Approximate values from a learned model for possibly hypothetical materials (not first-principles results):

Mg$_{9}$RhCa$_{2}$ (P4/mmm)
functional: ML-r2SCAN meta-GGA
rms Fermi velocity: 6.20 ×10⁵ m/s

amorphous S50Ba42Zr8 oxynitride with 14% N
functional: ML-r2SCAN+rVV10
remark: a learned potential made the glass
mean bond length: 2.371 Å